| Crystal | Symmetry | Theory | Formation energy with spin-orbit coupling [eV/atom] |
|---|---|---|---|
| P2O4BrF5 | No. 2 | ML-r2SCAN+rVV10 | -2.10 |